1. HfZr<sub>2</sub>TiO<sub>8</sub> (space group No. 2): ML-r2SCAN meta-GGA shear modulus of elasticity 93 GPa
2. (Bi<sub>2</sub>O<sub>3</sub>)<sub>0.513</sub>(Ta<sub>2</sub>O<sub>5</sub>)<sub>0.226</sub>(GeO<sub>2</sub>)<sub>0.261</sub> glass: ML-r2SCAN meta-GGA (remark: a learned potential made the glass) static relative permittivity ε<sub>r</sub> 23.9
3. Ba<sub>4</sub>ZrAgBi<sub>2</sub> (space group No. 123): ML-HSE06 hybrid DFT estimated energy gap 0.00 eV
4. (SnO<sub>2</sub>)<sub>0.82</sub>(WO<sub>3</sub>)<sub>0.12</sub>(ZnO)<sub>0.06</sub> glass: ML-r2SCAN with HSE06's shift (remark: a learned potential made the glass; this method failed a lab check) estimated Tauc bandgap E<sub>g</sub> 2.90 eV
5. CsRbCaCdF<sub>6</sub> (space group No. 127): ML-r2SCAN meta-GGA static relative permittivity 9.4
6. Bi2ScRhO6 (space group P21/c): ML-GW (G0W0 from r2SCAN) estimated energy gap 2.46 eV
7. Si<sub>88</sub>B<sub>12</sub> glass (ρ = 2.267 g/cm³): ML-r2SCAN+rVV10 (remark: a learned potential made the glass) E 118 GPa
8. Gd3Ag2Ga7 (space group R-3m): ML-r2SCAN meta-GGA shear modulus of elasticity 48.8 GPa